Properties predicted by machine learning

NaO6ScZr2 (C2/c), (110) facet; ML-r2SCAN; ionization potential (IP): 6.61 eV
Ag2NaS4Sb (I-42m); ML-r2SCAN+rVV10; bulk modulus: 43.7 GPa
CMgN2 (R-3m), (10-14) facet, from the bulk band edges; ML-HSE06; ionization potential (IP): 6.34 eV
B3LuNi6Zn (P6/mmm); ML-r2SCAN+rVV10; formation energy: -0.44 eV per atom
Fm-3m Cu(111) on P-3m1 Mg3Nb6O11(01-12); ML-r2SCAN+rVV10 with HSE06 band edges (remark: this method failed a lab check); electron barrier height: 0.55 eV
MgP2Si (Pna2_1), Al_Si; ML-DD-RSH-CAM (remark: further charges may be stable); (−1/0) CTL above the VBM: 0.26 eV
In0.1875Al0.25Ga0.5625As/In0.125Ga0.875As on GaAs(001); ML-HSE06+SOC (remark: this method failed a lab check); VBM of In0.1875Al0.25Ga0.5625As relative to In0.125Ga0.875As: -0.12 eV
AgBi2Y6 (P-62m); ML-r2SCAN+rVV10; bulk modulus: 61 GPa
Im-3m Fe(110) on P63/mmc SrAgP(10-10); ML-r2SCAN+rVV10 with HSE06 band edges (remark: this method failed a lab check); electron barrier height: 0.98 eV
Ca2N4SnTi (P1), (110) facet; ML-r2SCAN+rVV10; ionization potential (IP): 3.73 eV
CrLiO4Ti (P4_322); ML-r2SCAN; high-frequency dielectric constant ε∞: 4.85
LaZr3 (Pm-3m); ML-r2SCAN+rVV10; rigidity modulus: 30.5 GPa
tetragonal V3B2 (100)/rhombohedral LaCuO2 (01-12) Schottky contact; ML-r2SCAN+rVV10 with HSE06 band edges (remark: this method failed a lab check); electron barrier height: 1.17 eV
BaGaSi3Y (Fmmm); ML-r2SCAN; predicted bandgap: 0.00 eV
ZrRu2 contact on N-terminated diamond (001); ML-r2SCAN with HSE06 band edges (remark: this method failed a lab check); electron barrier height: 3.36 eV
C8H9NO6 (P-1); ML-r2SCANh; high-frequency dielectric constant ε∞: 2.70
NbO4Sc (P2/c), neutral V_Nb, at the Nb-rich extreme; ML-r2SCAN; formation energy: 15.25 eV
Cr (110) on Si-terminated CoSi (111); ML-r2SCAN+rVV10 (remark: this method failed a lab check); work of separation: 4.11 J/m^2
ordered RbNaTe0.5S0.5 (P4mm), (100) facet; ML-r2SCAN+rVV10; ionization potential (IP): 3.49 eV
CdCu2S3SiTe3 (Cm), neutral V_Te, at the Te-rich extreme; ML-r2SCAN+rVV10; formation energy: 0.84 eV
cubic PbSe (110)/cubic InAs (100) interface; ML-r2SCAN+rVV10 (remark: this method failed a lab check); work of separation: 0.82 J/m^2
CoIn2Y3 (Pnma); ML-r2SCAN; formation energy: -0.42 eV per atom
Ca3Hf2O7 (Cmc2_1), O_i; ML-r2SCAN with HSE06 band edges (remark: further charges may be stable); (0/+1) CTL above the VBM: 0.90 eV
Ac3N6P2Sc (P-3m1), P_i, at the defect's most favorable μ limit; ML-r2SCAN with HSE06 band edges (remark: further charges may be stable); midgap formation energy: 3.98 eV